# Surrogate-model predictions for materials that may not exist (not calculations)

At the ML-r²SCAN+rVV10 level, triclinic C<sub>12</sub>H<sub>10</sub>Cl<sub>2</sub>N<sub>2</sub> [P-1] shows a hole mass of 5.5 m_e.
According to ML-HSE06 with spin-orbit coupling where it matters, averaged at 300 K, over all directions, monoclinic CaU<sub>4</sub>MnO<sub>12</sub> (calcium uranium manganese oxide) [Cm] (carriers: holes) has a mean hole mass in HSE06 of 9.7 mₑ.
According to ML-r²SCAN+U, orthorhombic Ca<sub>2</sub>MgAl<sub>2</sub>V<sub>2</sub>As<sub>4</sub>O<sub>20</sub> [Pmmn] has a hole mass of 18.1 m_e.
At the ML-r2SCAN meta-GGA level, Cd2ZnHfTe5 [Cmc21] shows a hole mass of 0.53 m_e.
According to ML-r²SCAN+rVV10, tetragonal AgPH<sub>11</sub>C<sub>12</sub>N<sub>3</sub>Cl<sub>7</sub> [P4/mmm] has a hole mass of 3.14 m_e.
At the ML-r2SCAN meta-GGA level, monoclinic TlCrGeS<sub>3</sub> [P2<sub>1</sub>/m] shows a hole mass of 0.61 m_e.
At the ML-r²SCAN+rVV10 level, hexagonal TlCu(CO<sub>3</sub>)(OH) [P6<sub>3</sub>/m] shows a hole mass of 5.2 m_e.
According to ML-r2SCAN meta-GGA, natisite-type Li<sub>2</sub>TiSiO<sub>5</sub> has a hole mass of 1.82 m_e.
At the ML-r2SCAN meta-GGA level, monoclinic BaW<sub>2</sub>SeO<sub>9</sub> [P2<sub>1</sub>] shows a hole mass of 7.3 m_e.
According to ML-r2SCAN meta-GGA, orthorhombic TmLiTe<sub>2</sub> (thulium lithium telluride) [P2<sub>1</sub>2<sub>1</sub>2<sub>1</sub>] has a hole mass of 0.50 m_e.
According to ML-r²SCAN+U+rVV10, monoclinic InCrCl<sub>3</sub> (indium chromium chloride) [P2<sub>1</sub>/c] has a hole mass of 7.8 m_e.
According to ML-r2SCAN meta-GGA, rhombohedral K<sub>4</sub>Y<sub>3</sub>ScO<sub>8</sub> (potassium yttrium scandium oxide) [R-3m] has a hole mass of 1.99 m_e.
According to ML-r²SCAN+rVV10, monoclinic Hg(IO<sub>3</sub>)<sub>2</sub> [P2<sub>1</sub>/c] has a hole mass of 3.4 m_e.
According to ML-r²SCAN+rVV10, monoclinic CaMgO<sub>2</sub> (calcium magnesium oxide) [C2/m] has a hole mass of 1.74 m_e.
According to ML-r²SCAN+rVV10, Gd2SOF2 [R3] has a hole mass of 2.64 m_e.
According to ML-r²SCAN+rVV10, BiInS [Pnma] has a hole mass of 0.50 m_e.
According to ML-r²SCAN+rVV10, CH3N5 [P212121] has a hole mass of 9.4 m_e.
At the ML-r²SCAN, averaged at 300 K, over all directions level, monoclinic CaGe<sub>4</sub>O<sub>9</sub> [C2] shows a mean hole mass of 6.8 mₑ.
According to ML-r2SCAN meta-GGA, NiHgP2O7 [P-1] has a hole mass of 5.8 m_e.
According to ML-r²SCAN+rVV10, trigonal TbAl<sub>3</sub>Br<sub>12</sub> (terbium aluminum bromide) [P3<sub>1</sub>12] has a hole mass of 13.6 m_e.
According to ML-r2SCAN meta-GGA, rhombohedral Ca<sub>3</sub>Ho<sub>4</sub>Np<sub>3</sub>O<sub>17</sub> (calcium holmium neptunium oxide) [R32] has a hole mass of 21.3 m_e.
According to ML-r2SCAN meta-GGA, AcZnIO6 [P312] has a hole mass of 5.5 m_e.
According to ML-r2SCAN meta-GGA, monoclinic Tm<sub>2</sub>Te<sub>4</sub>O<sub>11</sub> [C2/c] has a hole mass of 2.24 m_e.
According to ML-r²SCAN+rVV10, without spin-orbit coupling, averaged at 300 K, over all directions, monoclinic CsKAgNbSe<sub>4</sub> [C2/c] has a mean hole mass of 1.71 mₑ.